crystalline TaZrC2 on a ZrO2 substrate was studied in ML-r²SCAN (remark: a learned potential made the glass; this method failed a lab check), where its effective work function equals 3.87 eV. largely disordered Lu3Pt on an Al2O3 substrate was studied in ML-r²SCAN (remark: a learned potential made the glass; this method failed a lab check), where its effective work function equals 3.32 eV. Pt3Ni on a HfO2 substrate was studied in ML-r²SCAN (remark: a learned potential made the glass; this method failed a lab check), where its effective work function equals 4.97 eV. AgIn on amorphous SiO2 was studied in ML-r²SCAN (remark: a learned potential made the glass; this method failed a lab check), where its effective work function equals 4.00 eV.